Task: estimate the ML-r2SCAN with HSE06's shift result for a-Ga–Ge–P–Te (15 at.% Ga, 32 at.% Ge, 25 at.% P and 28 at.% Te) (remark: a learned potential made the glass; this method failed a lab check).
Answer: estimated Tauc bandgap Eg 0.6 eV

Q: What does ML-r2SCAN+U give for Mn3Mo3Se4S2O24 in Cmmm, orthorhombic?
A: The effective hole mass is 8 m0.

Q: What does ML-r²SCAN give for Ta2Si on CdZnTe2(001)?
A: The interface energy E_int is 1.4 J/m2.

Task: estimate the ML-r2SCAN+rVV10 with HSE06 band edges result for R3m Sb2TeSe2(0001) on I4/mmm Ba2ZnN2(101).
Answer: band offset VBM(Sb2TeSe2) − VBM(Ba2ZnN2) -0.4 eV

Task: estimate the ML-HSE06+SOC result for In0.375Ga0.625As0.3125P0.6875/GaAs, coherently strained to (001)-oriented AlAs (remark: this method failed a lab check).
Answer: band offset CBM(GaAs) − CBM(In0.375Ga0.625As0.3125P0.6875) -0.1 eV

Q: What does ML-RPBE give for a (115) slab of calcium magnesium nickel oxide (Ca6MgNi7O16) in P-1, triclinic?
A: The adsorption energy of CH3 calculated with the RPBE functional is 0.1 eV.

Task: estimate the ML-HSE06+D3 result for In2Ga4As3P3 in Cmc21, orthorhombic.
Answer: estimated Eg 1.5 eV

Q: What does ML-r2SCAN with HSE06 band edges give for magnesium incorporated on the scandium sublattice (Mg_Sc) in strontium scandium gallium sulfide (Sr2ScGaS5) in Cmc21, orthorhombic (remark: further charges may be stable)?
A: The (0/-) charge transition level above the VBM is 0.6 eV.

Task: estimate the ML-r2SCAN+rVV10 result for Sr8Sb5Br in I-4, tetragonal.
Answer: electron band mass 0.6 m0

Task: estimate the ML-r²SCAN result for Mg2OSe in P4/nmm, tetragonal (remark: without LO-TO splitting).
Answer: maximum zone-center phonon frequency (no LO-TO splitting) 564 cm-1

Task: estimate the ML-HSE06 result for lithium incorporated on the zinc sublattice (Li_Zn) in zinc cadmium sulfide (ZnCd7S8) in F-43m, cubic (remark: further charges may be stable).
Answer: (0/-) charge transition level above the VBM 0.1 eV

Task: estimate the ML-r2SCAN+rVV10 with HSE06 band edges result for the hexagonal CdSe(0001)A/Ca4As2O(001) heterojunction.
Answer: band offset VBM(CdSe) − VBM(Ca4As2O) -0.8 eV

Task: estimate the ML-r²SCAN result for calcium lanthanum oxide (CaLa2O4) in Cmcm, orthorhombic.
Answer: effective hole mass 3.0 m0

Q: What does ML-r2SCAN+rVV10 with HSE06 band edges give for GdGaO3(001) contacted by Nb(110) (remark: this method failed a lab check; 4f levels left out)?
A: The barrier height ΦBn is 1.8 eV.

Task: estimate the ML-r2SCAN+rVV10 result for Ca3SbP in R3c, rhombohedral.
Answer: heat of formation -1.2 eV per atom

Q: What does ML-r2SCAN+rVV10 give for mercury indium tin phosphide (HgIn2SnP4) in I-42m, tetragonal (temperature: 300)?
A: The κL (avg., isotopically pure, 300 K, r2SCAN-BTE) is 7 W/(m·K).

Task: estimate the ML-HSE06 result for Mg4Si3As6Te in R3, rhombohedral.
Answer: estimated Eg 2.2 eV

Q: What does ML-HSE06 give for copper rhodium oxide (CuRhO2) in R-3m, rhombohedral?
A: The optical dielectric constant is 7.4.

Task: estimate the ML-GGA-PBEsol result for Zr2Ru3C4O in R-3m, rhombohedral.
Answer: shear modulus μ 120 GPa

Task: estimate the ML-HSE06 result for iron incorporated on the magnesium sublattice (Fe_Mg) in BaMg3(CO3)4 in R32, rhombohedral (remark: further charges may be stable).
Answer: (0/-) charge transition level above the VBM 5.4 eV

Q: What does ML-DD-RSH-CAM give for K on Ba's site in Ba3Fe3Se7 in P63mc (remark: further charges may be stable)?
A: The (0/-) charge transition level above the VBM is 0.5 eV.

Q: What does ML-r2SCAN with HSE06's shift give for a-Mg0.58Ti0.17Ba0.14Si0.11Ox (remark: a learned potential made the glass; this method failed a lab check)?
A: The estimated Tauc bandgap Eg is 4.7 eV.

Task: estimate the ML-r²SCAN result for the (110) surface of Ca2FeGe2 in C2/m.
Answer: E_surf 0.9 J/m2

Q: What does ML-r²SCAN give for the (0001) surface of Ba2H3Br in P-3m1?
A: The IP is 5.3 eV.

Task: estimate the ML-r2SCAN+rVV10 with HSE06 band edges result for a Nb2CS2 contact to single-layer WSe2 (remark: this method failed a lab check).
Answer: barrier height ΦBn 1.9 eV

Task: estimate the ML-r2SCAN with HSE06 band edges result for CoGa3 on Si(110) (remark: this method failed a lab check).
Answer: barrier height ΦBn 0.6 eV

Q: What does ML-r²SCAN give for a (101) slab of zirconium titanium nitride (ZrTi5N5) in P1, triclinic?
A: The workfunction is 2.8 eV.

Task: estimate the ML-r²SCAN result for RuZn3 on CdS(0001).
Answer: interface energy E_int 0.5 J/m2

Task: estimate the ML-r²SCAN result for TaNbMoCr intermetallic in F-43m, cubic.
Answer: heat of formation 0.0 eV per atom

Q: What does ML-HSE06+SOC give for In0.0625Al0.5625Ga0.375As0.9375P0.0625/AlAs0.75Sb0.25 on GaAs(001) (remark: this method failed a lab check)?
A: The band offset CBM(AlAs0.75Sb0.25) − CBM(In0.0625Al0.5625Ga0.375As0.9375P0.0625) is -0.3 eV.

Q: What does ML-r2SCAN+rVV10 with HSE06 band edges give for the interface between Pt(001) and C(110) (diamond structure)?
A: The barrier height ΦBn is 4.0 eV.

Q: What does ML-r2SCAN+rVV10 with HSE06 band edges give for P4/nmm SrHBr(001) on Pnma LaYO3(110)?
A: The band offset VBM(SrHBr) − VBM(LaYO3) is -0.9 eV.